{"formula": "Ti₁₃Zn₃Ni₃Rh", "sg": "#82", "xc": "ML-DFT-r2SCAN", "bulk elastic modulus [GPa]": 135}
{"formula": "CdMnSn₂O₇", "sg": "#63", "xc": "ML-DFT-r2SCAN", "bulk elastic modulus [GPa]": 199}
{"formula": "Dy2MnS", "sg": "Cmcm", "xc": "ML-DFT-r2SCAN", "bulk elastic modulus [GPa]": 71}
{"formula": "LiHfPtAl", "sg": "#143", "xc": "ML-DFT-r2SCAN", "bulk elastic modulus [GPa]": 133}